ML-r²SCAN gives the Hf_Ti + Ti_Hf antisite pair in HfTiSnO<sub>6</sub> (Pna2<sub>1</sub>) (charge: 0) a site-exchange energy for two neighboring atoms of 0.00 eV.

ML-r2SCAN, quasi-harmonic to first order predicts that PuMnNi (Imma) has a mean linear thermal expansion coefficient at room temperature from r2SCAN of 14.8 ppm/K.

ML-r²SCAN gives ScNdCu<sub>4</sub>Mg<sub>2</sub> (P4/mmm) a modulus of rigidity of 33.6 GPa.

ML-r2SCAN+rVV10 with HSE06 band edges gives c-BN(110) on a CsAgO(110) substrate a valence-band offset (film minus the substrate) of -2.97 eV.

ML-r2SCAN with HSE06 band edges gives a Nb substitutional on Zr (NbZr) in Sr<sub>2</sub>ZrTiO<sub>6</sub> (P4mm) (at the defect's most favorable μ limit) (remark: further charges may be stable) a formation energy (E<sub>F</sub> = E<sub>g</sub>/2) of -0.89 eV.

ML-r2SCAN+rVV10 predicts that the (101) facet of ZrInSn<sub>2</sub> (P4/mmm) has an E<sub>surf</sub> of 0.69 J/m².

ML-r2SCAN+rVV10 gives C<sub>9</sub>H<sub>11</sub>ClCuN<sub>6</sub> (Pmn2<sub>1</sub>) a hole eff. mass of 11.6 m_0.

ML-r²SCAN gives AgNbO<sub>3</sub> (R3m) an effective mass of electrons of 0.83 m_0.

ML-r2SCAN+D4 predicts that Al<sub>4</sub>Ge<sub>3</sub>Te<sub>3</sub>Se (P2/m) (temperature: 300) has an average lattice thermal conductivity κ<sub>L</sub> at room temperature without isotope scattering (Boltzmann transport equation, r2SCAN) of 10.5 W/(m·K).

ML-r²SCAN predicts that FeGeO3 (P-62m) has a direction-averaged coefficient of linear thermal expansion (CLTE) at room temperature of 7.2 ppm/K.

ML-HSE06 predicts that the (10-11) surface of GeBi2Te4 (P-3) (from the bulk band edges) has an IP of 5.06 eV.

ML-r2SCAN+D3 predicts that melt-quenched amorphous Ge<sub>24</sub>Sb<sub>22</sub>Te<sub>33</sub>Se<sub>21</sub> (at.%) (remark: a learned potential made the glass) has a formation energy of -0.04 eV/atom.